RhB2H (space group P2/c), (111) surface; an ML model of the study of adsorption in HSE06 (starting from r²SCAN's structures); HSE06 adsorption energy of H: -0.54 eV